A fitted model's guesses for real and hypothetical materials

At the ML-HSE06 level, the AlC6N9(001) surface in Cmcm (from the bulk band edges) shows a conduction band minimum below the vacuum level of 2.85 eV.